rubidium indium zirconium bromide (RbInZrBr6) (P-31c, No. 163) by ML-HSE06 → predicted bandgap energy 2.77 eV
copper magnesium aluminum telluride (CuMgAlTe3) (P21/c, No. 14) by ML-HSE06 → predicted bandgap energy 2.10 eV
Ti3V12Ge3Bi4O48 (R3, No. 146) by ML-HSE06 → predicted bandgap energy 3.78 eV
strontium calcium tin sulfide (SrCaSn2S4) (P2/m, No. 10) by ML-HSE06 → predicted bandgap energy 1.77 eV
titanium tin carbide (Ti4SnC3) (P63/mmc, No. 194) by ML-HSE06 → predicted bandgap energy 0.00 eV
barium gallium oxide (Ba2Ga3O6) (I-43m, No. 217) by ML-DD-r²SCANH with spin-orbit coupling → predicted bandgap energy 2.44 eV
tantalum fluoride (Ta3F) (P-3, No. 147) by ML-HSE06 → predicted bandgap energy 0.00 eV
Ni3MoO4(NpO3)2 (P212121) by ML-HSE06 → predicted bandgap energy 2.60 eV
copper manganese vanadium oxide (CuMnV2O7) (C2, No. 5) by ML-HSE06 → predicted bandgap energy 1.63 eV
SrZnAs2O7 (P21/c) by an ML model of an optimally tuned hybrid with spin-orbit coupling → predicted bandgap energy 6.62 eV
NdGdBr3Cl3 (P63/m, No. 176) by ML-G0W0 with spin-orbit coupling (remark: 4f levels left out) → predicted bandgap energy 5.78 eV
barium chromium telluride (BaCr2Te4) (P-1, No. 2) by ML-HSE06 with spin-orbit coupling → predicted bandgap energy 0.22 eV
rubidium gold hydride (RbAuH3) (I4/mmm, No. 139) by ML-DD-r²SCANH with spin-orbit coupling → predicted bandgap energy 3.31 eV
silver zinc aluminum oxide (AgZnAlO3) (P3, No. 143) by ML-HSE06 → predicted bandgap energy 2.14 eV
ThW6Se2S6 (R-3, No. 148) by ML-HSE06 → predicted bandgap energy 1.64 eV
cesium lanthanum cadmium selenide (CsLaCdSe3) (Cmcm, No. 63) by ML-HSE06 → predicted bandgap energy 3.08 eV